tetragonal Cu2PSe4 in I-42m, no. 121 | ML-r2SCAN | cohesive energy: 3.22 eV/atom
C16H12ClFO3S in P-1 | ML-r²SCAN+rVV10 | cohesive energy: 5.08 eV/atom
orthorhombic Zr2Nb3Si5Sn5 in Pnnn, no. 48 | ML-r2SCAN | cohesive energy: 5.07 eV/atom
orthorhombic Sn4BiTe5S2 in Cmmm, no. 65 | ML-r²SCAN+rVV10 | cohesive energy: 3.19 eV/atom
tetragonal VRh5Ga4 in P4/mmm, no. 123 | ML-r2SCAN | cohesive energy: 5.02 eV/atom
tetragonal K7Mg3Ru2C2O12F9 in P4/nmm, no. 129 | ML-r²SCAN+rVV10 | cohesive energy: 4.83 eV/atom
monoclinic IrPdZn4 in C2/m, no. 12 | ML-r2SCAN | cohesive energy: 3.18 eV/atom
monoclinic Ta3MoSeS7 in C2/m, no. 12 | ML-r²SCAN+rVV10 | cohesive energy: 5.77 eV/atom
hexagonal CaCu3S3 in P6_3/m, no. 176 | ML-r2SCAN | cohesive energy: 4.05 eV/atom
triclinic Na2ZnGa3F12 in P1, no. 1 | ML-r2SCAN | cohesive energy: 4.03 eV/atom
orthorhombic MgSiB6 in Cmce, no. 64 | ML-r²SCAN+rVV10 | cohesive energy: 5.68 eV/atom
tetragonal Sr2Ca3Si15Ru10 in I4/mmm, no. 139 | ML-r2SCAN | cohesive energy: 5.46 eV/atom